Estimates for ideal, clean interfaces

compound; method; work of separation per unit area [J m-2]
P6222 NbSi2(10-10) on Pnma PdSi(111); ML-estimated r2SCAN+rVV10; 3.01